Estimates, from a fitted model

For each compound: ML-estimated Poisson's ratio; ML-estimated Debye temperature [kelvin]; ML-estimated total thermal conductivity [W/(m K)]
Ba0.92Ni4Sb7.6Sn4.4 is 0.27 264 14.5
Mg2O3 is 0.21 815 15.0
NiB2 is 0.30 743 49.6
copper(II) iodide is 0.29 134 1.48
Ti2PtC is 0.28 437 22.4
CuInSe1.96Te0.04 is 0.34 224 4.16
Rh2ZnNi3 is 0.32 394 53
Zr0.25Hf0.75N0.93 is 0.26 456 57
Hg4S3Se is 0.37 156 0.80
bromine trichloride is 0.27 140 1.06
GeHo2O5 is 0.26 383 3.50
Cs0.25K0.75I is 0.29 117 1.31
PtCdO3 is 0.35 335 6.9
WNi3TiO7 is 0.31 493 3.99
Ni0.75Tl0.25 is 0.35 251 10.1
hexagonal V0.25Os0.75 [P6_3/mmc] is 0.27 406 37.1
V0.9Fe0.1O1.01 [Fm-3m] is 0.29 578 5.5
Al2MnTi3N is 0.21 550 4.35
Cu2Ga0.04Ge0.96Se3 is 0.27 242 1.61
CaAg2SiO4 is 0.38 283 1.59
Ti2Sb2C3N is 0.28 313 14.0
Ni6Ge5 is 0.31 380 19.6
rhombohedral zinc titanium nitride [R-3m] is 0.33 500 6.6
Li3Si2C3N2 is 0.22 739 12.3